Al2 Cu7 Rh7 Si7 Te31(121) slab [P1̄, No. 2], from the bulk band edges | ML-HSE06 | ionization energy: 5.33 eV
interface of In₀.₁₂₅Ga₀.₈₇₅As₀.₁₈₇₅Sb₀.₈₁₂₅ with Al₀.₈₇₅Ga₀.₁₂₅As₀.₁₂₅Sb₀.₈₇₅, (110) orientation, at the in-plane lattice constant of GaSb | ML-HSE06 with spin–orbit coupling (remark: this method failed a lab check) | electron barrier from the first layer into the second: 0.76 eV
interface of Ge₀.₈₄₃₇₅Si₀.₁₅₆₂₅ with Si₀.₅Ge₀.₄₃₇₅Sn₀.₀₆₂₅, (001) orientation, at the in-plane lattice constant of Si₀.₅₉Ge₀.₄₁ | ML-HSE06 with spin–orbit coupling (remark: this method failed a lab check) | electron barrier from the first layer into the second: -0.18 eV
Rh(111)/Hf-terminated orthorhombic perovskite-structured SrHfO₃(010) stack | ML-r2SCAN+rVV10 with HSE06 band edges | electron barrier: 2.93 eV
Cs1 F2 Mo1 O8 P1 W1 [P1, No. 1] | ML-r2SCAN+rVV10 | hole mass: 9.4 m_e
Bi3 Cs1 Te5(311̄) slab [C2/m, No. 12], from the bulk band edges | ML-r2SCAN | ionization energy: 4.82 eV
As1 Sc3(010) slab [Cmmm, No. 65] | ML-r2SCAN | work function: 3.55 eV
Re3TcC2 [Pmc21], (102) surface | an ML model of the study of adsorption in HSE06 (starting from r2SCAN's structures) | adsorption energy of H by HSE06: -1.10 eV
LaGeHf2N4 [Cmcm] | ML-HSE06 | estimated band gap: 0.00 eV
PbTiO3/Sr0.5Pb0.5Hf0.25Ti0.75O3 on AgNbO3(001) | an ML model of a dielectric-dependent hybrid with spin–orbit coupling (remark: this method failed a lab check) | hole barrier from the first layer into the second: 0.11 eV
Mn1 O3 Zr1(213̄0) slab [P6₃cm, No. 185] | ML-r2SCAN+U+rVV10 | surface energy: 1.26 J/m2
amorphous Sn₀.₆₃In₀.₂₂W₀.₁₅O₂.₀₄ | ML-r2SCAN with HSE06's shift (remark: a learned potential made the glass; this method failed a lab check) | estimated Tauc gap: 3.05 eV
Ba1 Cl6 La1 Li1 [P3̄1c, No. 163] | ML-r2SCAN+rVV10 | mean electron mass: 33 m_e
Al2 S4 Te1 [I4/m, No. 87], evaluated at temperature T = 300 K | ML-r2SCAN+rVV10 | isotopically pure lattice thermal conductivity: 7.5 W/(m K)
Mn₂P (dimanganese phosphide) [Pnma, No. 62] | ML-r2SCAN | energy of formation: -0.54 eV/atom
Na1 Nd1 O12 P4(010) slab [P2₁/c, No. 14] | ML-r2SCAN+rVV10 (remark: 4f levels left out) | ionization energy: 7.96 eV
Pd(001)/rock salt-structured CaO(001) stack | ML-r2SCAN+rVV10 (remark: this method failed a lab check) | work of separation: 1.18 J/m²
amorphous Si₀.₃₂Se₀.₆₈ | ML-r2SCAN+D3 (remark: a learned potential made the glass) | formation energy: -0.38 eV/atom
TaMo/Al₂O₃ gate stack | ML-r2SCAN (remark: a learned potential made the glass; this method failed a lab check) | effective work function: 3.93 eV
Be2 H1 Mn1 O9 P2 [C2/m, No. 12] | ML-r2SCAN+U | bulk modulus: 102 GPa
CuPd(110)/Ti-terminated 211 MAX-structured Ti₂GaC(0001) stack | ML-r2SCAN+rVV10 (remark: this method failed a lab check) | work of separation: 4.88 J/m²
Au(110) [Fm3̄m]/Sr₃BiN(110) [Pm3̄m] stack | ML-r2SCAN+rVV10 (remark: this method failed a lab check) | work of separation: 1.72 J/m²
amorphous B₀.₈₂P₀.₁₈O₁.₆₈ | ML-r2SCAN (remark: a learned potential made the glass) | static dielectric constant: 3.89
LaCuOS(102) [P4/nmm]/Cu₃TaS₄(100) [P4̄3m] stack | ML-r2SCAN+rVV10 (remark: this method failed a lab check) | work of separation: 1.08 J/m²
Hg0.375Zn0.625S0.125Te0.875/InP0.8125Sb0.1875 on GaSb(110) | ML-HSE06 with spin–orbit coupling (remark: this method failed a lab check) | hole barrier from the first layer into the second: 0.09 eV
Be1 Cu2 Sn1 Te4 [I4̄, No. 82] | ML-r2SCAN and r2SCAN+rVV10 | static permittivity: 14.5
Cu1 Gd4 Ni1 O8 [C2/m, No. 12] | ML-r2SCAN+U and HSE06 | static permittivity: 19.3
Cr1 O12 P4 [P2₁, No. 4], Pᵢ center | ML-HSE06 (remark: further charges may be stable) | transition level above valence band (+1/0): 2.05 eV
Dy3 Ga2 Gd1 O9 [Cm, No. 8] | ML-r2SCAN and HSE06 | static permittivity: 17.4
CrB on InGaAs2(001) | ML-r2SCAN with HSE06 band edges (remark: this method failed a lab check) | electron barrier: -0.08 eV
Hf₃Ag/SiO₂ gate stack | ML-r2SCAN (remark: a learned potential made the glass) | unrelaxed work of separation: 1.94 J/m²
monolayer WSSe (Se side down) on Fe(110) | ML-r2SCAN+rVV10 | unrelaxed work of separation: 1.19 J/m²